Estimates for ideal, clean interfaces

Formula; Theory; Remark; W_sep [J m⁻²]
Ccce AuSn4(010) on Im-3m Nb(100); ML-predicted r2SCAN+rVV10; -; 3.1
D03 LaMg₃(111) on a fcc Al(100) substrate; ML-predicted r2SCAN+rVV10; -; 2
Fm-3m HoAs(100) on C2/m CuAl(10-1); ML-predicted r2SCAN+rVV10; -; 1.7
Pnma Nb2C(011) on R-3 CaSnO3(01-12); ML-predicted r2SCAN+rVV10; this method failed a lab check: work of separation; 2.1
fcc Pd(110) on a rock-salt PaAs(100) substrate; ML-predicted r2SCAN+rVV10; -; 4.1
Pnnm NiSb2(101) on Pm-3m TbZn(100); ML-predicted r2SCAN+rVV10; -; 2.6
film of Ag(001) on Ni₂B(101) (CuAl2 structure); ML-predicted r2SCAN+rVV10; this method has passed no lab check, and failed one on pairs that react; 2.7
orthorhombic V₃B₄(001) on a tetragonal GeO₂(100) substrate; ML-predicted r2SCAN+rVV10; this method failed a lab check: work of separation; 3.6
fcc Ag(110) on a tetragonal Ni₂B(110) substrate; ML-predicted r2SCAN+rVV10; -; 2.6
trigonal CaCd₂Sb₂(0001) on a rhombohedral SmSI(0001) substrate; ML-predicted r2SCAN+rVV10; -; 0.4
fcc Pt(111) on a B2 ErMg(111) substrate; ML-predicted r2SCAN+rVV10; -; 4.8
P42/mnm MoO2(100) on Fm-3m Pd(100); ML-predicted r2SCAN+rVV10; -; 1.6
cubic LuMg(110) on a rhombohedral RbDyO₂(101̄4) substrate; ML-predicted r2SCAN+rVV10; this method failed a lab check: work of separation; 1.4
fcc Pt(100) on a η′-Cu₆Sn₅(001) substrate; ML-predicted r2SCAN+rVV10; -; 3.7
film of Re(0001) on C-terminated Ti₃AlC(111) (antiperovskite structure); ML-predicted r2SCAN+rVV10; this method has passed no lab check, and failed one on pairs that react; 5.6
Pm-3m Sc3InN(100) on I4/mmm Ba4As2O(001); ML-predicted r2SCAN+rVV10; this method failed a lab check: work of separation; 1.1